Surrogate-model predictions

estimated HSE06 gives a strontium–sodium defect pair (Sr_Hf–Na_i) in monoclinic HfO2 (remark: shallow levels aren't counted) a transition level ε(-/+) measured from the VBM of 1.05 eV.

ML-predicted HSE06 gives an aluminum–tungsten defect pair (Al_C–W_C) in diamond (C) (remark: shallow levels aren't counted) a transition level ε(-/0) measured from the VBM of 4.73 eV.

estimated HSE06 predicts that Y on Zr's site next to interstitial F in HfZrO4 (space group Pc) (an ordered alloy) (remark: shallow levels aren't counted) has a transition level ε(2-/-) measured from the VBM of 1.36 eV.

surrogate HSE06 predicts that a pair made of interstitial vanadium and interstitial vanadium in Si (remark: shallow levels aren't counted) has a transition level ε(+/2+) measured from the VBM of 0.42 eV.

ML-predicted HSE06 predicts that a magnesium–manganese defect pair (Mg_Al–Mn_Al) in theta-Al2O3 (remark: shallow levels aren't counted) has a transition level ε(2-/-) measured from the VBM of 3.89 eV.

ML-HSE06 predicts that interstitial Co next to interstitial Na in 4H-SiC (space group P63mc) (remark: shallow levels aren't counted) has a transition level ε(2+/3+) measured from the VBM of 0.11 eV.

ML-HSE06 gives interstitial N next to interstitial O in alpha-quartz SiO2 (space group P3221) (remark: shallow levels aren't counted) a transition level ε(0/+) measured from the VBM of 2.28 eV.

ML-estimated HSE06 gives a phosphorus–strontium defect pair (P_O–Sr_Zr) in monoclinic ZrO2 (space group P21/c, No. 14) (remark: shallow levels aren't counted) a transition level ε(3+/5+) measured from the VBM of 1.58 eV.

ML-estimated HSE06 gives a complex of Y-site Mn and Y-site As in bixbyite yttria (remark: shallow levels aren't counted) a transition level ε(-/+) measured from the VBM of 2.96 eV.

ML-HSE06 predicts that Mg on B's site next to Na on B's site in BN (space group F-43m) (remark: shallow levels aren't counted) has a transition level ε(+/2+) measured from the VBM of 0.06 eV.

ML-predicted HSE06 predicts that a potassium–zirconium defect pair (K_B–Zr_B) in cubic BAs (remark: shallow levels aren't counted) has a transition level ε(0/+) measured from the VBM of 0.73 eV.

ML-predicted HSE06 predicts that a cadmium–chromium defect pair (Cd_Ga–Cr_i) in GaN (remark: shallow levels aren't counted) has a transition level ε(0/+) measured from the VBM of 2.23 eV.

ML-estimated HSE06 gives a niobium–sulfur defect pair (Nb_Ge–S_O) in rutile GeO2 (remark: shallow levels aren't counted) a transition level ε(3+/5+) measured from the VBM of 0.32 eV.